Wherever a method is named below, the value is a machine-learned estimate of what it would give, not a calculation or measurement. Some random noise has been added.

Surrogate hybrid DFT (HSE06) E<sub>b</sub> (positive = bound) for neutral pair from neutral constituents for a complex of tantalum in an interstitial position and yttrium replacing silicon in zinc-blende Si<sub>0.5</sub>Ge<sub>0.5</sub> (No. 216, ordered mixed crystal): 1.9 eV.
The surrogate DFT (r2SCAN) data give the best-site segregation energy (interface minus semiconductor interior) for the Pd_i defect at the boundary between Si (100) and a film of Ni2B (remark: an idealized interface) as -1.7 eV.
The predicted relaxed separation work (lower of the values for leaving the impurity on the film or on the substrate) for the interface between Sb (0001) and NiGe (011) (MnP type) containing Mg at 11.9 atoms per nm² (remark: this method has passed no lab check, and failed one on pairs that react), using surrogate r2SCAN+rVV10, is about 1.43 J/m^2.
Within the surrogate r2SCAN+rVV10 approximation, the impurity-modified work of separation for the Nb (110)/YF3 (010) (β-YF3 type) stack with 13.3 atoms of Si per square nanometre between the layers (remark: this method failed a lab check: a work of adhesion's change between two substrates) takes the value about 0.2 J/m^2.
Turning to interstitial Hf next to interstitial Zr in beta-Si3N4 (P63/m), the surrogate hybrid DFT (HSE06) binding energy (positive if they attract) (between neutral defects) amounts to 0.6 eV.
In the surrogate hybrid DFT (HSE06) description of Ba on Si's site next to F on Si's site in diamond cubic Si (Fd-3m), the binding energy (positive if they attract) (between neutral defects) is 3.89 eV.
What does surrogate hybrid DFT (HSE06) give for the binding energy for neutral defects (positive if bound) of Hf on Be's site next to interstitial Ni in wurtzite BeO (P63mc)? 0.8 eV.
With exchange and correlation described by surrogate r2SCAN+rVV10, the interfacial work of separation (both surfaces relaxed, impurity retained by the one that binds it more strongly) for MoSi-terminated Mo3Si (001) (A15 type) covered first with Si at a dose of 1.3e15 cm^-2 and then with Ta (110) (remark: this method has passed no lab check, and failed one on pairs that react) is 3.6 J/m^2.
The surrogate hybrid DFT (HSE06) prediction for the trapping energy (energy released when the neutral cluster binds one more neutral interstitial) of the dopant-decorated vacancy In2V in diamond cubic silicon with interstitial Cr attached is 1.7 eV.
